According to ML-HSE, CsNa2LaCu4O8 (Cmcm) has an estimated E_gap of 0.68 eV.

At the ML-HSE level, (CO2)(AlF3)2 (No. 2) shows an estimated E_gap of 8.45 eV.

At the ML model of an optimally tuned hybrid with spin-orbit coupling level, barium diselenide (No. 15) shows an estimated E_gap of 2.08 eV.

At the ML-HSE level, C20H34N2NiO4As2S4 (P-1) shows an estimated E_gap of 3.48 eV.

At the ML-HSE level, EuTl2Cr4FeO16 (No. 2) shows an estimated E_gap of 1.49 eV.

According to ML-HSE, nickel iodate (No. 2) has an estimated E_gap of 4.25 eV.

According to ML-HSE, B12H16N6O6 (No. 14) has an estimated E_gap of 6.22 eV.

According to ML-HSE, BaAl4As2O12 (No. 87) has an estimated E_gap of 5.85 eV.